README: all listed values are machine-learned estimates of what the stated method would give and should not be cited as calculations or measurements. Some random noise has been added.

The short answer is that the surrogate r2SCAN+rVV10 relaxed work of adhesion for the iridium(001)/fluorite-type calcium fluoride (111) interface with N at 8.9 atoms per nm² (remark: this method failed a lab check: a work of adhesion's change between two substrates) is 0.50 J m⁻².
Surrogate HSE predicts the pair binding energy (neutral defects, positive = bound) for the (V(Si)–Mnᵢ) defect complex in silicon-I to be about 3.5 eV.
Note that the surrogate HSE pair binding energy (neutral pair from neutral constituents, > 0 is attractive) for a Br_{Ge}-Nb_{Ge} pair in diamond-cubic Ge (Fd-3m) is 1.92 eV.
Surrogate HSE predicts the pairing energy (> 0 is attractive) for neutral defects for O_i-Nb_Ge in α-Ge to be 2.19 eV.
The predicted segregation energy (best interface site versus semiconductor bulk, negative values favour pile-up) for the Mo_i defect located at the silicon(110)/yttrium dodecaboride boundary (remark: an idealized interface), using surrogate r²SCAN, is -1.4 eV.
Based on surrogate HSE, the complex binding energy for neutral defects (> 0 is attractive) for beryllium at a substitutional site next to manganese at an interstitial site in diamond-cubic germanium (Fd3̄m) is estimated at about 1.8 eV.
Our surrogate HSE estimate of the binding energy (positive if bound) for neutral defects for the Se_P–F_P center in zinc-blende InP (#216) is 0.55 eV.
With the surrogate r²SCAN functional, the separation energy per unit area (after relaxation, impurity kept on the side that minimizes the energy) for a film of iridium(001) on rock salt-type titanium nitride (001) with B at 6.2 atoms per nm² at the interface (remark: not checked against measurements) works out to about 2.0 J m⁻².
System: a single Zn interstitial at the interface between amorphous La₀.₈Si₀.₂O₁.₆ and silicon(001) (remark: an idealized interface; a learned potential made the glass); functional: surrogate r²SCAN; dopant segregation energy (positive if the dopant prefers the semiconductor interior to every interface site): -0.7 eV.
Question: For Cr at an interstitial site sitting between the HfGe film and the silicon(111) surface (remark: an idealized interface), what is the dopant segregation energy (positive if the dopant prefers the semiconductor interior to every interface site) in surrogate r²SCAN? Answer: -3.2 eV.
